Estimated by a model fitted to DFT

## MAX-phase Ti₂GaN(10-11) with a rock-salt NdSb(100) overlayer
ML-r2SCAN+rVV10 results
work of separation: 1.5 J m⁻²

## enargite-type Cu₃PSe₄(010) with a hexagonal Cd(10-11) overlayer
ML-r2SCAN+rVV10 results
remark: this method failed a lab check: work of separation
work of separation: 0.79 J m⁻²

## tetragonal TiGa₃(112) with an orthorhombic Hf₃AlN(021) overlayer
ML-r2SCAN+rVV10 results
work of separation: 3.19 J m⁻²

## trigonal TiTe₂(0001) with a C15 ScNi₂(110) overlayer
ML-r2SCAN+rVV10 results
work of separation: 2.11 J m⁻²

## tetragonal TiGa₃(101) with a rhombohedral Bi₄Se₃(0001) overlayer
ML-r2SCAN+rVV10 results
work of separation: 1.15 J m⁻²

## P63/mcm Zr5Si3(0001) on P63/mmc Pt2Si3(0001)
ML-r2SCAN+rVV10 results
work of separation: 3.33 J m⁻²

## hexagonal LaZn₅(11-21) with an orthorhombic MoP₂(010) overlayer
ML-r2SCAN+rVV10 results
work of separation: 2.04 J m⁻²

## trigonal Te(10-10) with a delafossite CuCrO₂(1-102) overlayer
ML-r2SCAN+rVV10 results
work of separation: 0.58 J m⁻²

## orthorhombic YF₃(010) with a cubic CsHgF₃(100) overlayer
ML-r2SCAN+rVV10 results
work of separation: 0.52 J m⁻²

## tetragonal Bi₂O₂Se(101) with a cubic TaC(100) overlayer
ML-r2SCAN+rVV10 results
remark: this method failed a lab check: work of separation
work of separation: 1.02 J m⁻²

## hexagonal Ni₃N(10-11) with a MAX-phase Zr₂InN(0001) overlayer
ML-r2SCAN+rVV10 results
work of separation: 4.85 J m⁻²

## cubic FeSi(100) with a hexagonal Zr(10-10) overlayer
ML-r2SCAN+rVV10 results
remark: this method failed a lab check: work of separation
work of separation: 4.48 J m⁻²

## hexagonal BaAg₅(10-10) with a trigonal TiSe₂(0001) overlayer
ML-r2SCAN+rVV10 results
work of separation: 1.33 J m⁻²

## cubic Si(100) with a TiSi₂(111) (Fddd) overlayer
ML-r2SCAN+rVV10 results
remark: this method failed a lab check: work of separation
work of separation: 2.02 J m⁻²

## orthorhombic BaTiO₃(100) with a cubic TiPtGe(110) overlayer
ML-r2SCAN+rVV10 results
work of separation: 2.03 J m⁻²

## CuAu(101) on Ta2C(01−12) (anti-CdI2 structure)
ML-r2SCAN+rVV10 results
remark: this method has passed no lab check, and failed one on pairs that react
work of separation: 3.34 J m⁻²

## hexagonal Nb₃S₄(11-20) with a fcc Co(110) overlayer
ML-r2SCAN+rVV10 results
work of separation: 1.91 J m⁻²

## P21/c Co2Al9(001) on F-43m CdSe(100)
ML-r2SCAN+rVV10 results
remark: this method failed a lab check: work of separation
work of separation: 1.62 J m⁻²

## rock-salt LiH(100) with an orthorhombic AlGaN₂(010) [wurtzite (10-10)] overlayer
ML-r2SCAN+rVV10 results
work of separation: 1.1 J m⁻²

## Fm-3m LaBi(100) on F-43m ZnSe(110)
ML-r2SCAN+rVV10 results
remark: this method failed a lab check: work of separation
work of separation: 0.47 J m⁻²

## Si₃N₄(10−10) (β-silicon nitride structure)/Sr(001) interface
ML-r2SCAN+rVV10 results
remark: this method failed its lab check
work of separation: 1.38 J m⁻²

## cubic MgTe₂(100) with a fcc Rh(100) overlayer
ML-r2SCAN+rVV10 results
remark: this method failed a lab check: work of separation
work of separation: 2.36 J m⁻²

## perovskite CaSnO₃(100) with a hexagonal Nb₄AlC₃(0001) overlayer
ML-r2SCAN+rVV10 results
remark: this method failed a lab check: work of separation
work of separation: 3.38 J m⁻²

## cubic YbHg(111) with a hexagonal Ru(10-11) overlayer
ML-r2SCAN+rVV10 results
work of separation: 2.86 J m⁻²

## cubic Rb₂O(111) with a L12 ScRh₃(111) overlayer
ML-r2SCAN+rVV10 results
remark: this method failed a lab check: work of separation
work of separation: 0.56 J m⁻²

## C2/m NbSb2(10-1) on Fm-3m Ir(110)
ML-r2SCAN+rVV10 results
work of separation: 3.4 J m⁻²

## Fm-3m Al(100) on Fm-3m Rb2S(111)
ML-r2SCAN+rVV10 results
remark: this method failed a lab check: work of separation
work of separation: 0.26 J m⁻²

## cubic YB₆(111) with a cubic LaNi₂(111) overlayer
ML-r2SCAN+rVV10 results
work of separation: 2.13 J m⁻²

## cubic ZrRh₃(100) with a cubic ZrIr₃(100) overlayer
ML-r2SCAN+rVV10 results
work of separation: 6.56 J m⁻²

## tetragonal SrHCl(001) with a tetragonal YSi₂(001) overlayer
ML-r2SCAN+rVV10 results
remark: this method failed a lab check: work of separation
work of separation: 0.55 J m⁻²

## Im-3m Li(110) on Pm-3m BaNbO3(111)
ML-r2SCAN+rVV10 results
work of separation: 1.39 J m⁻²

## tetragonal TiAl₃(112) with a rhombohedral Sb(0001) overlayer
ML-r2SCAN+rVV10 results
work of separation: 1.09 J m⁻²